Estimated by a model fitted to DFT

crystal  theory  remark  work of separation [J m⁻²]
Pmmn Ag3Sn(001) on R-3m CuRhO2(01-12)  ML-predicted r2SCAN+rVV10  this method failed a lab check: work of separation  1.6
Pm-3m VIr3(110) on Fm-3m Na2Se(110)  ML-predicted r2SCAN+rVV10  this method failed a lab check: work of separation  1.5
BaNb7O9(001)/Nb2C(201) interface  ML-predicted r2SCAN+rVV10  -  2.7
Pm-3m ZrRh3(111) on Fd-3m ScNi2(111)  ML-predicted r2SCAN+rVV10  -  4.5
P4/mbm Nb3B2(111) on Pnma Cr3C2(001)  ML-predicted r2SCAN+rVV10  -  5
film of TiAl(101) on α-silicon nitride-structured Si3N4(0001)  ML-predicted r2SCAN+rVV10  this method failed its lab check  2.9
Ru(10-11)/V2AlC(0001) interface  ML-predicted r2SCAN+rVV10  -  6.3
InI(010)/Ba3SiO5(110) interface  ML-predicted r2SCAN+rVV10  -  0.9
P63/mmc Ti2AlN(0001) on Pm-3m ScRh3(111)  ML-predicted r2SCAN+rVV10  -  5.1
Bi4Se3(0001)/GeS(001) interface  ML-predicted r2SCAN+rVV10  this method failed a lab check: work of separation  0.3
I4/mmm NbPd3(001) on P4/nmm AgLaOS(001)  ML-predicted r2SCAN+rVV10  this method failed a lab check: work of separation  2.6
F-43m TiPtSn(110) on P6222 CrSi2(10-10)  ML-predicted r2SCAN+rVV10  -  3.6
R-3m CaCN2(01-12) on Pm-3m CsBr(110)  ML-predicted r2SCAN+rVV10  -  0.3
I222 Ag2BaSnSe4(001) on Fm-3m Cs2PtCl6(100)  ML-predicted r2SCAN+rVV10  -  0.3
LuMg(111)/HfB12(111) interface  ML-predicted r2SCAN+rVV10  -  4.7
film of Pd(111) on Ti2N(111)  ML-predicted r2SCAN+rVV10  this method has passed no lab check, and failed one on pairs that react  4